Within ML-DFT (r2SCAN), the barium chromium phosphide BaCr2P2 (I4/mmm) is found to have an average linear thermal expansion coefficient at 300 K of 13.9 ppm/K.